# Values estimated by a neural network for known or invented materials (not simulated directly)

We ran ML-DFT-r2SCAN on the Mo2B/β-Ga2O3(100) contact and found that its areal energy density of the interface is 2.1 J m-2.
We ran ML-HSE06 + spin-orbit coupling on an In0.125Ga0.875As0.125Sb0.875/In0.375Al0.375Ga0.25As heterostructure, strained to In0.3125Ga0.6875Sb (110) (remark: this method failed a lab check) and found that its hole barrier from the first layer into the second layer is 0.5 eV.
When Cs2ZnGeSe4 (space group I-42m) is calculated with ML-HSEsol, the clamped-ion dielectric permittivity ε(∞) is 4.6.
When Ga vacancy in GaGeS3 (space group Ccc2) is calculated with ML-DFT-HSE06 (remark: further charges may be stable), the acceptor level (0/-) above Ev is 0.6 eV.
We ran ML-DFT-r2SCAN on the (110) ThNiGe2 surface (space group Cmcm) and found that its γ_surf is 1.3 J m-2.
When Sn3Ge2S10 (space group P-1) is calculated with ML-r²SCAN and r²SCAN+rVV10, the total (electronic + ionic) dielectric constant is 10.
When Zn on Si's site in ZnSiP2 (space group I-42d) is calculated with ML-r²SCAN with HSE06 band edges (remark: further charges may be stable), the acceptor level (0/-) above Ev is 0.2 eV.
When Sr8AuFe2 (space group C2/m) is calculated with ML-r²SCAN+rVV10, the free-carrier plasma frequency is 1.5 eV.
We ran ML-r²SCAN+rVV10 on ML BiOBr contacted by Cu(110) and found that its Wad (unrelaxed) is 0.5 J m-2.
When Au(111) on KBr(110) (rock salt structure) is calculated with ML-r²SCAN+rVV10 with HSE06 band edges, the n-SBH is 3.1 eV.
We ran ML-DFT-r2SCAN on Y3MnCo8 (space group R-3m) and found that its free-carrier plasma frequency is 3.0 eV.
When amorphous Ge27Si29Se44 is calculated with ML-DFT-HSE06 (remark: a learned potential made the glass), the estimated gap without tail states is 1.9 eV.